Estimated by a model fitted to DFT

{"compound": "Co (0001)/Sn-terminated Ti2SnC (0001) interface", "method": "ML-estimated r2SCAN+rVV10", "remark": "this method has passed no lab check, and failed one on pairs that react", "interfacial cleavage energy [J/m2]": 3.1}
{"compound": "F-43m AlSb (111)B with a Pnma Ni3B (010) overlayer", "method": "ML-estimated r2SCAN+rVV10", "remark": "this method failed a lab check: work of separation", "work of separation (WoS) [J/m2]": 2.8}
{"compound": "R-3m PdCoO2(01-12) on Fm-3m VH2(110)", "method": "ML-estimated r2SCAN+rVV10", "work of separation (WoS) [J/m2]": 2.9}
{"compound": "Fm-3m Pd (100) with a Cmcm CaAg (001) overlayer", "method": "ML-estimated r2SCAN+rVV10", "work of separation (WoS) [J/m2]": 3.3}
{"compound": "P-3m1 BaMg2Bi2 (0001) with a P-3m1 CaMg2Sb2 (0001) overlayer", "method": "ML-estimated r2SCAN+rVV10", "work of separation (WoS) [J/m2]": 1.3}
{"compound": "Fm-3m ZrN (100) with a Cmcm ScGe (111) overlayer", "method": "ML-estimated r2SCAN+rVV10", "work of separation (WoS) [J/m2]": 1.9}
{"compound": "I4/mmm Bi2O2Se(101) on P21/m PbTi3O7(100)", "method": "ML-estimated r2SCAN+rVV10", "work of separation (WoS) [J/m2]": 0.5}
{"compound": "R-3c LaCuO3 (01-12) with a Pnma SrNbO3 (100) overlayer", "method": "ML-estimated r2SCAN+rVV10", "work of separation (WoS) [J/m2]": 5.5}